Estimates from a network trained on simulations for possibly hypothetical materials:

| formula | symmetry | theory | Re(ε) at 633 nm |
|---|---|---|---|
| LaOs3Li | Pm-3m | ML-r2SCAN | -8.7 |
| Ti6VSe2 | P-62m | ML-r2SCAN | -2.1 |
| TiBaRhIn | Pmmm | ML-r2SCAN | 1.2 |
| Fe2TaAl | P6/mmm | ML-r2SCAN | 6.7 |
| InPd3 | P4/m | ML-r2SCAN | -8.5 |
| Mg5Ni4Cu | P4/mmm | ML-r2SCAN | -8.1 |
| Ce2NiRh3 | R-3m | ML-r2SCAN | -3.7 |
| BiRhAg2 | Amm2 | ML-r2SCAN | -2.5 |